Machine-learning estimates, not calculations

hafnon (hafnium orthosilicate), complex of a substitutional cadmium impurity at the silicon site and a substitutional tin impurity at the hafnium site by estimated HSE06 (remark: shallow levels aren't counted) -> (2+/1+) CTL above the VBM 0.03 eV
monoclinic hafnium dioxide, complex of a substitutional beryllium impurity at the hafnium site and an interstitial nitrogen atom by ML-predicted HSE06 (remark: shallow levels aren't counted) -> (0/1-) CTL above the VBM 2.88 eV
hexagonal La2O3 [P-3m1], Al on La's site next to Fe on La's site by ML-predicted HSE06 (remark: shallow levels aren't counted) -> (2+/1+) CTL above the VBM 0.67 eV
baddeleyite (zirconium oxide), complex of a substitutional barium impurity at the zirconium site and a substitutional silicon impurity at the zirconium site by ML-estimated HSE06 (remark: shallow levels aren't counted) -> (1+/0) CTL above the VBM 0.6 eV
monoclinic gallia, complex of a substitutional niobium impurity at the gallium site and an interstitial chlorine atom by ML-HSE06 (remark: shallow levels aren't counted) -> (3+/2+) CTL above the VBM 2.01 eV
2H-WS2 [P63/mmc], Be on W's site next to Li on W's site by surrogate HSE06 (remark: shallow levels aren't counted) -> (2-/3-) CTL above the VBM 1.26 eV
α-quartz silicon dioxide [P3_221], complex of a substitutional gallium impurity at the oxygen site and an interstitial vanadium atom by ML-estimated HSE06 (remark: shallow levels aren't counted) -> (1-/2-) CTL above the VBM 7.65 eV
zinc blende gallium(III) phosphide [F-43m], complex of a substitutional barium impurity at the gallium site and a substitutional chlorine impurity at the phosphorus site by surrogate HSE06 (remark: shallow levels aren't counted) -> (0/1-) CTL above the VBM 1.88 eV
zircon-type ZrSiO4, complex of a substitutional molybdenum impurity at the zirconium site and a vacancy on the zirconium sublattice by estimated HSE06 (remark: shallow levels aren't counted) -> (0/2-) CTL above the VBM 1.43 eV
bixbyite indium sesquioxide [Ia-3], complex of a substitutional calcium impurity at the indium site and a substitutional sodium impurity at the indium site by ML-HSE06 (remark: shallow levels aren't counted) -> (0/1-) CTL above the VBM 1.16 eV
2H-tungsten(IV) selenide, complex of a substitutional oxygen impurity at the selenium site and a substitutional zinc impurity at the tungsten site by ML-estimated HSE06 (remark: shallow levels aren't counted) -> (2-/3-) CTL above the VBM 1.21 eV
anatase TiO2 [I41/amd], Y on Ti's site next to interstitial K by ML-estimated HSE06 (remark: shallow levels aren't counted) -> (1+/0) CTL above the VBM 0.89 eV
rutile stannic oxide [P4_2/mnm], complex of a substitutional gallium impurity at the tin site and an interstitial nickel atom by ML-predicted HSE06 (remark: shallow levels aren't counted) -> (2+/1+) CTL above the VBM 0.54 eV
cubic yttrium(III) oxide [Ia-3], complex of a substitutional germanium impurity at the yttrium site and a substitutional scandium impurity at the yttrium site by ML-predicted HSE06 (remark: shallow levels aren't counted) -> (1+/1-) CTL above the VBM 3.71 eV
wurtzite gallium(III) nitride, complex of a substitutional fluorine impurity at the nitrogen site and an interstitial beryllium atom by ML-HSE06 (remark: shallow levels aren't counted) -> (4+/2+) CTL above the VBM 1.43 eV
rock salt magnesia, complex of a substitutional carbon impurity at the oxygen site and a substitutional lithium impurity at the magnesium site by estimated HSE06 (remark: shallow levels aren't counted) -> (5+/3+) CTL above the VBM 1.3 eV
cubic diamond (carbon), complex of a substitutional boron dopant and a substitutional silicon dopant by ML-predicted HSE06 (remark: shallow levels aren't counted) -> (1+/0) CTL above the VBM 0.29 eV
4H-SiC [P63mc], Au on C's site next to B on C's site by ML-estimated HSE06 (remark: shallow levels aren't counted) -> (1-/2-) CTL above the VBM 2 eV
w-aluminium nitride, complex of a substitutional arsenic impurity at the nitrogen site and a vacancy on the aluminum sublattice by ML-HSE06 (remark: shallow levels aren't counted) -> (0/1-) CTL above the VBM 2.66 eV
wurtzite zinc(II) oxide [P6_3mc], complex of a substitutional nitrogen impurity at the oxygen site and a substitutional phosphorus impurity at the zinc site by estimated HSE06 (remark: shallow levels aren't counted) -> (2+/0) CTL above the VBM 2.35 eV
germanium-I, complex of a substitutional boron dopant and an interstitial fluorine atom by ML-estimated HSE06 (remark: shallow levels aren't counted) -> (0/2-) CTL above the VBM 0.58 eV
theta-aluminium oxide, complex of a substitutional sulfur impurity at the oxygen site and an interstitial nickel atom by ML-estimated HSE06 (remark: shallow levels aren't counted) -> (4+/3+) CTL above the VBM 0.1 eV
rutile germanium oxide [P4_2/mnm], complex of a substitutional lanthanum impurity at the germanium site and a substitutional phosphorus impurity at the oxygen site by surrogate HSE06 (remark: shallow levels aren't counted) -> (5+/4+) CTL above the VBM 0.49 eV
cubic boron monoarsenide, complex of a substitutional barium impurity at the boron site and a substitutional fluorine impurity at the arsenic site by ML-estimated HSE06 (remark: shallow levels aren't counted) -> (2+/1+) CTL above the VBM 0.03 eV
monoclinic ordered Hf0.5Zr0.5O2 [Pc], complex of a substitutional silver impurity at the hafnium site and a substitutional lanthanum impurity at the hafnium site, ordered mixed crystal by ML-estimated HSE06 (remark: shallow levels aren't counted) -> (1+/0) CTL above the VBM 0.6 eV
monoclinic indium gallium zinc oxide (InGaZnO4) [P2/m], complex of a substitutional manganese impurity at the zinc site and an interstitial hydrogen atom, ordered mixed crystal by ML-predicted HSE06 (remark: shallow levels aren't counted) -> (3+/2+) CTL above the VBM 0.11 eV
cubic scandium(III) oxide [Ia-3], complex of a substitutional arsenic impurity at the scandium site and a substitutional manganese impurity at the scandium site by estimated HSE06 (remark: shallow levels aren't counted) -> (3-/4-) CTL above the VBM 4.91 eV
diamond cubic elemental silicon, complex of an interstitial fluorine atom and an interstitial lithium atom by ML-HSE06 (remark: shallow levels aren't counted) -> (2+/0) CTL above the VBM 0.29 eV
2H-molybdenum(IV) sulfide [P6_3/mmc], complex of a substitutional silicon impurity at the molybdenum site and an interstitial fluorine atom by ML-estimated HSE06 (remark: shallow levels aren't counted) -> (2-/3-) CTL above the VBM 1.24 eV
beta-trisilicon tetranitride [P6_3/m], complex of a substitutional yttrium impurity at the silicon site and an interstitial vanadium atom by estimated HSE06 (remark: shallow levels aren't counted) -> (0/1-) CTL above the VBM 4.26 eV
rhombohedral lanthanum aluminum oxide [R-3c], complex of a substitutional carbon impurity at the lanthanum site and a substitutional strontium impurity at the aluminum site by ML-estimated HSE06 (remark: shallow levels aren't counted) -> (2+/1+) CTL above the VBM 0.86 eV